compound & space group & system & theory & remark & result \\
\hline
(0001)-oriented GaVS$_2$ surface & P$\bar{6}$m2, hexagonal & - & an ML model of the study of adsorption in HSE06 (starting from r2SCAN+rVV10's structures) & - & HSE06 ΔE$_{ads}$(H) 0.27 eV \\
interface between NiAl(110) and Al-terminated Ti$_2$AlN(0001) & - & - & ML-r2SCAN+rVV10 & this method failed a lab check & ideal work of separation 2.99 J m⁻² \\
interface of Ge$_{1-x}$Sn$_x$ (x = 0.0625) with Si$_{1-x}$Ge$_x$ (x = 0.84375), pseudomorphic on GaAs(110) & - & - & ML-HSE06 + SOC & this method failed a lab check & band offset VBM(first layer) − VBM(second layer) 0.24 eV \\
Zn$_2$TeWO$_8$ & C2/c, monoclinic & at 300 K & ML-r2SCAN+rVV10 & - & phonon thermal conductivity of the isotopically pure crystal 3.8 W m⁻¹ K⁻¹ \\
amorphous P15Ge5Zr43S37 & - & - & ML-r2SCAN+rVV10 & a learned potential made the glass & formation energy E$_f$ -1.35 eV/atom \\
Mn$_2$Ru$_3$In$_3$ & R3, rhombohedral & - & ML-r²SCAN & - & bulk modulus 139 GPa \\
Ir3InAs & Pmmn & - & ML-r²SCAN & - & ΔH$_f$ -0.10 eV/atom \\
Na$_7$MnTl$_{14}$Zn$_7$CuF$_{48}$ & I4/mmm, tetragonal & - & ML-HSE06 & - & ε$_{inf}$ 2.79 \\
Y$_2$TiO$_5$ & Pnma, orthorhombic & Ti on the Y site & ML-DD-RSH-CAM & further charges may be stable & donor level (+/0) above E$_v$ 4.15 eV \\
AuSn(10$\bar{1}$0) deposited on Ge(100) & - & - & ML-r2SCAN+rVV10 with HSE06 band edges & this method failed a lab check & electron Schottky barrier 0.72 eV \\
RaSrPbSi$_3$O$_9$ & P$\bar{1}$, triclinic & - & ML-r²SCAN & - & bulk modulus 61 GPa \\
interface between Be(0001) and SrF$_2$(111) & - & - & ML-r2SCAN+rVV10 with HSE06 band edges & - & electron Schottky barrier 3.60 eV \\